Estimated by a model fitted to DFT

Compound; Functional; Remark; Ideal work of separation [J m⁻²]
B1 ThSe (100)/cubic CaS (100) interface; ML-predicted r²SCAN+rVV10; this method failed a lab check: work of separation; 1.01
monoclinic BiVO4 (010)/cubic RbI (110) interface; ML-predicted r²SCAN+rVV10; -; 0.34
Fm-3m Al(100) on I4/mcm KInTe2(110); ML-predicted r²SCAN+rVV10; this method failed a lab check: work of separation; 0.67
hexagonal Hf (10-10)/B2 NdCd (110) interface; ML-predicted r²SCAN+rVV10; -; 2.63
tetragonal ZrAl3 (101)/orthorhombic ScGe (111) interface; ML-predicted r²SCAN+rVV10; -; 2.08
orthorhombic Ir3Si4 (100)/tetragonal Zr3GeO8 (101) interface; ML-predicted r²SCAN+rVV10; this method failed a lab check: work of separation; 2.26
P-3m1 NiTe2(0001) on Fd-3m Ag2MoO4(111); ML-predicted r²SCAN+rVV10; this method failed a lab check: work of separation; 0.58
tetragonal Mo2N (101)/tetragonal CdZnTe2 (112) [zincblende (110)] interface; ML-predicted r²SCAN+rVV10; this method failed a lab check: work of separation; 2.27
tetragonal TaP (001)/Mn5Si3-type Ti5Si3 (10-10) interface; ML-predicted r²SCAN+rVV10; -; 4.6
TiSi2 (010) (Cmcm)/cubic Co2MnGa (100) interface; ML-predicted r²SCAN+rVV10; -; 4.49
tetragonal Ta3B2 (111)/hexagonal BeO (10-10) interface; ML-predicted r²SCAN+rVV10; this method failed a lab check: work of separation; 2.25
monoclinic TaAs2 (20-1)/CsCl-type TiTc (100) interface; ML-predicted r²SCAN+rVV10; -; 3.8
cubic TmMg (100)/orthorhombic NiGe (101) interface; ML-predicted r²SCAN+rVV10; -; 3.35
cubic ZnS (110)/pyrochlore Gd2Sn2O7 (110) interface; ML-predicted r²SCAN+rVV10; -; 0.77
cubic CoSi (110)/tetragonal WSi2 (101) interface; ML-predicted r²SCAN+rVV10; -; 3.43
tetragonal BaTiO3 (110)/rhombohedral KYS2 (10-14) interface; ML-predicted r²SCAN+rVV10; -; 1.02